Learned estimates of DFT results for possibly hypothetical materials (not simulated directly).

Calculations on RbK2TlBr4 (C2) with ML-r2SCAN+rVV10 yield an electron effective mass of 0.79 electron masses.
Calculations on Cu3Zn3(AsO4)4 (P21/c) with ML-r2SCAN yield an electron effective mass of 14.7 electron masses.